Estimates from a network trained on simulations for known or invented materials:

BaF6Mg2(100) surface (space group P42/mnm)
functional: ML-DFT-r2SCAN
IP: 8.60 eV

In18NdRh3 (space group F222)
functional: ML-DFT-r2SCAN
free-carrier plasma frequency: 3.39 eV